Neural-network predictions for known or invented materials (not first-principles results)

ML-DFT-r2SCAN predicts that a CaSi/a-HfO2 stack, with 7 interfacial O atoms per nm² (remark: a learned potential made the glass) has an unrelaxed Wad of 3.0 J/m2.
ML-DFT-r2SCAN predicts that a Tl3Nb/a-ZrO2 stack, with 7 interfacial O atoms per nm² (remark: a learned potential made the glass) has an unrelaxed Wad of 2.5 J/m2.
ML-DFT-r2SCAN gives Pt3Tc on amorphous SiO2 (remark: a learned potential made the glass) an unrelaxed Wad of 0.6 J/m2.
ML-DFT-r2SCAN gives a largely disordered La/a-ZrO2 stack (remark: a learned potential made the glass) an unrelaxed Wad of 4.2 J/m2.